Note: every value here is a machine-learned estimate of the named method's result; none was calculated or measured. Some random noise has been added.

The short answer is that the estimated HSE06 pair binding energy (energy of the isolated neutral defects minus that of the neutral pair) for the nearest-neighbour pair of a vacant Y site and a single S atom replacing O in bixbyite Y2O3 is 2.7 eV.
The neutral-state binding energy that estimated HSE06 assigns to the first-neighbour pair formed by a single vacancy and Re substituting for Ge in Ge (Fd-3m) is 1.73 eV.
Using estimated r2SCAN+rVV10, we find that the relaxed separation work for Sr(111) bonded to TaN-ended Ta2N(-12-11) (ε-Fe2N structure) with Mg at a coverage of 2.00 ML in between (remark: this method has passed no lab check, and failed one on pairs that react) is about 1.5 J/m2.
For reference, the estimated r2SCAN relaxed work of adhesion for Hf-ended aluminium diboride-type HfB2(0001) covered first with C at 3/4 monolayer coverage and then with Pb(111) (remark: not checked against measurements) is about 1.4 J/m2.
Within the estimated r2SCAN+rVV10 approximation, the relaxed work of separation (impurity left on the energetically preferred surface) for the Co(0001)/MgWO4(010) (wolframite structure) stack with Cl at 7.3 atoms per nm² between the layers (remark: this method failed a lab check: a work of adhesion's change between two substrates) takes the value 0.2 J/m².
The table lists the estimated r2SCAN+rVV10 relaxed work of separation (impurity left on the energetically preferred surface) for the Pt(111)-on-PdCoO2(01-12) (delafossite structure) interface carrying Mn impurities at 1.3e15 cm⁻² (remark: this method has passed no lab check, and failed one on pairs that react) as 3.39 J/m2.
Question: For substitutional Pd and an interstitial Nb atom on neighbouring sites in Ge, what is the neutral binding energy (referenced to the two isolated neutral defects, positive if pairing is favoured) in estimated HSE06? Answer: 1.79 eV.
The estimated r2SCAN functional places the relaxed work of adhesion for a film of Al3Sc(111) on Ta2C(01-11) (anti-CdI2 structure) with 6.3 atoms/nm² of F at the interface (remark: not checked against measurements) at 1.0 J/m2.
We report the estimated HSE06 binding energy (cost of moving the two defects far apart, all species neutral) for a single Sc atom replacing Si as a nearest neighbour of one Pt atom in place of a host Si atom in SiGe (F-43m) as 0.6 eV.
Modelling rhombohedral MoB2-type MoB2(01-12) covered first with 0.33 ML of C and then with Ag(111) (remark: this method has passed no lab check, and failed one on pairs that react) with estimated r2SCAN+rVV10, one finds that the interfacial work of separation (both surfaces relaxed, impurity retained by the one that binds it more strongly) is 1.6 J/m2.
Going by estimated HSE06, the defect binding energy (pair and separate parts all uncharged, positive means bound) for interstitial Nb as a nearest neighbour of a single Re atom replacing Al in AlN should be about 2.5 eV.
For a system consisting of the interface between Sb(0001) and FeB-type TiSi(210) containing N at a dose of 1.1e15 cm^-2 (remark: not checked against measurements), the estimated r2SCAN relaxed work of separation is about 0.5 J/m².
Method: estimated HSE06; property: pairwise binding energy; structure: a complex of one Zr atom in place of a host Al atom and C substituting for O at nearest-neighbour separation in θ-Al2O3 (remark: all defects neutral); value: about 2.57 eV.
The interface segregation energy obtained with estimated r2SCAN for the Te-on-Si substitution at the interface that SiGe3(001) forms with amorphous SiO2 (remark: an idealized interface; a learned potential made the glass) is -1.6 eV.
With estimated HSE06, the binding energy (neutral pair relative to its separate neutral parts, positive if bound) for one Cr atom in place of a host Ge atom with an extra W atom between lattice sites as its nearest neighbour in SiGe, ordered as zinc blende (the real alloy is random) is 2.4 eV.
This section concerns Ti(0001) on rhombohedral trifluoride-type AlF3(10-10) with S at an areal density of 9.2 nm^-2 trapped beneath the film (remark: not checked against measurements), whose impurity-modified work of separation in estimated r2SCAN is 0.35 J/m².
